{"formula": "KAuS (potassium gold sulfide)", "sg": "No. 62", "case": "(101) surface", "xc": "ML-DFT (r2SCAN)", "VBM depth below vacuum [eV]": 4.02}
{"formula": "Cs2PbCd2Se4 (cesium lead cadmium selenide)", "sg": "No. 12", "case": "(20-1) surface", "xc": "ML-r2SCAN+rVV10", "VBM depth below vacuum [eV]": 3.55}
{"formula": "TaO2Br(011) surface", "sg": "No. 63", "xc": "ML-DFT (r2SCAN)", "VBM depth below vacuum [eV]": 7.50}
{"formula": "CsRb12In8CuTe15Ir4", "sg": "P21/c", "case": "(001) surface", "xc": "ML-r2SCAN+rVV10", "VBM depth below vacuum [eV]": 3.19}
{"formula": "Si10Sn4Ge5", "sg": "R-3m", "case": "(01-12) surface", "xc": "ML-DFT (r2SCAN)", "VBM depth below vacuum [eV]": 4.78}
{"formula": "Ba3CeU2O9 (barium cerium uranium oxide)", "sg": "No. 156", "case": "(11-20) surface", "xc": "ML-r2SCAN+U+rVV10", "VBM depth below vacuum [eV]": 3.03}
{"formula": "Ra4Cu2SeO8(011) surface", "sg": "No. 59", "xc": "ML-DFT (r2SCAN)", "VBM depth below vacuum [eV]": 3.18}
{"formula": "SmTaON2", "sg": "P212121", "case": "(100) surface", "xc": "ML-r2SCAN+rVV10", "remark": "4f levels left out", "VBM depth below vacuum [eV]": 5.30}
{"formula": "KCaPO4", "sg": "R-3", "case": "(0001) surface", "xc": "ML-DFT (r2SCAN)", "VBM depth below vacuum [eV]": 4.74}
{"formula": "(NH4)2PtBr6(111) surface", "sg": "No. 225", "xc": "ML-r2SCAN+rVV10", "VBM depth below vacuum [eV]": 6.36}
{"formula": "SrPdO2 (strontium palladium oxide)", "sg": "No. 63", "case": "(001) surface", "xc": "ML-DFT (r2SCAN)", "VBM depth below vacuum [eV]": 3.78}
{"formula": "YAuO2 (yttrium gold oxide)", "sg": "No. 166", "case": "(01-12) surface", "xc": "ML-DFT (r2SCAN)", "VBM depth below vacuum [eV]": 5.16}
{"formula": "Li3AlP2 (lithium aluminum phosphide)", "sg": "No. 64", "case": "(112) surface", "xc": "ML-DFT (r2SCAN)", "VBM depth below vacuum [eV]": 4.13}
{"formula": "CaCdSi2O6(110) surface", "sg": "No. 15", "xc": "ML-DFT (r2SCAN)", "VBM depth below vacuum [eV]": 7.16}
{"formula": "SrTi2O5 (strontium titanium oxide)", "sg": "No. 62", "case": "(001) surface", "xc": "ML-DFT (r2SCAN)", "VBM depth below vacuum [eV]": 6.21}
{"formula": "Cd4KBiAs4 (cadmium potassium bismuth arsenide)", "sg": "No. 10", "case": "(201) surface", "xc": "ML-DFT (r2SCAN)", "VBM depth below vacuum [eV]": 4.03}
{"formula": "NaTaN2", "sg": "P4/nmm", "case": "(001) surface", "xc": "ML-r2SCAN+rVV10", "VBM depth below vacuum [eV]": 3.25}
{"formula": "LaMgAlS4 (lanthanum magnesium aluminum sulfide)", "sg": "No. 74", "case": "(211) surface", "xc": "ML-DFT (r2SCAN)", "VBM depth below vacuum [eV]": 5.63}
{"formula": "K2WO3(TeO3)", "sg": "No. 198", "case": "(100) surface", "xc": "ML-DFT (r2SCAN)", "VBM depth below vacuum [eV]": 5.73}
{"formula": "Cs2Si2Se5(110) surface", "sg": "No. 63", "xc": "ML-DFT (r2SCAN)", "VBM depth below vacuum [eV]": 4.79}
{"formula": "HgAuTeF", "sg": "P21/m", "case": "(101) surface", "xc": "ML-DFT (r2SCAN)", "VBM depth below vacuum [eV]": 5.78}
{"formula": "ordered Sr0.5Ca0.5FeAsF(100) surface", "sg": "No. 99", "xc": "ML-DFT (r2SCAN)", "VBM depth below vacuum [eV]": 3.52}
{"formula": "ordered Si0.5Ge0.5(10-1) surface", "sg": "No. 12", "xc": "ML-r2SCAN+D4", "VBM depth below vacuum [eV]": 4.91}
{"formula": "NaPb2LaSnSe5(101) surface", "sg": "No. 1", "xc": "ML-DFT (r2SCAN)", "VBM depth below vacuum [eV]": 4.67}
{"formula": "Nb(O2)F5(110) surface", "sg": "No. 44", "xc": "ML-r2SCAN+rVV10", "VBM depth below vacuum [eV]": 9.23}
{"formula": "Mg2SiTa2O9(11-20) surface", "sg": "No. 161", "xc": "ML-DFT (r2SCAN)", "VBM depth below vacuum [eV]": 7.49}
{"formula": "K4MnCl6 (potassium manganese chloride)", "sg": "No. 167", "case": "(11-20) surface", "xc": "ML-r2SCAN+U+rVV10", "VBM depth below vacuum [eV]": 5.43}
{"formula": "Cs5Sc3F14 (cesium scandium fluoride)", "sg": "No. 128", "case": "(001) surface", "xc": "ML-DFT (r2SCAN)", "VBM depth below vacuum [eV]": 6.67}
{"formula": "Zn3BeS4 (zinc beryllium sulfide)", "sg": "No. 160", "case": "(11-20) surface", "xc": "ML-DFT (r2SCAN)", "VBM depth below vacuum [eV]": 6.36}
{"formula": "KDyTe4 (potassium dysprosium telluride)", "sg": "No. 125", "case": "(001) surface", "xc": "ML-r2SCAN+rVV10", "remark": "4f levels left out", "VBM depth below vacuum [eV]": 1.47}
{"formula": "Cu2MgGeTe4", "sg": "I-42m", "case": "(101) surface", "xc": "ML-DFT-PBEsol", "VBM depth below vacuum [eV]": 5.03}
{"formula": "NaGaSe2 (sodium gallium selenide)", "sg": "No. 15", "case": "(001) surface", "xc": "ML-r2SCAN+rVV10", "VBM depth below vacuum [eV]": 5.53}